glassy indium-sulfur (6 at.% In and 94 at.% S) / ML-DFT-r2SCAN (remark: a learned potential made the glass) / static dielectric constant ε0 5.80
BaPd2O5 (No. 8) / ML-DFT-HSE06 / electronic part of the relative permittivity (εel) 6.36
Zn12InCo2Ir2 (No. 62), (102) face / ML-DFT-r2SCAN / electron work function 4.26 eV
C7H9AuN4S2 (No. 2) / ML-DFT-HSE06 / electronic part of the relative permittivity (εel) 3.19
Y7As3Se6 (C2/m) / ML-DFT-HSE06 / estimated Eg 0.73 eV
Fe8Ge7B (No. 6) / ML-DFT-r2SCAN / ΔHf 0.06 eV/atom
GeSiS3 (P21/c) / ML-G0W0 with spin-orbit coupling / estimated Eg 3.43 eV
Pd3SrO (No. 221), (221) face / ML-DFT-r2SCAN / electron work function 3.65 eV
TmEr3S6 (P21/m) / ML-DFT-r2SCAN / G 40.4 GPa
Ta6Ti3Te8Se2 (No. 3) / ML-r²SCAN+rVV10 / G 35.9 GPa
Fr2Ag2HfSe4 (No. 21) / ML-r²SCAN+rVV10 / G 12.7 GPa
Sn(100) on CaTiO3(001) (orthorhombic perovskite structure) / ML-r²SCAN+rVV10 with HSE06 band edges / n-type barrier height 0.19 eV
glassy germanium-tellurium-selenium (4 at.% Ge, 88 at.% Te and 8 at.% Se) / ML-r²SCAN+rVV10 (remark: a learned potential made the glass) / E 18.7 GPa
Bi (No. 166), dilute Ag dopant / ML-r²SCAN+rVV10 / ΔH_sol (elemental solute reference) 1.09 eV
a-SiO2–Lu3Pb interface / ML-DFT-r2SCAN (remark: a learned potential made the glass) / work of adhesion Wad for rigid separation 2.08 J m⁻²
Zn2Ge2AsP3 (C2), N on P's site, in the growth that favours it most / ML-r²SCAN with HSE06 band edges (remark: further charges may be stable) / formation energy ΔEf with the Fermi level at the center of the bandgap 1.55 eV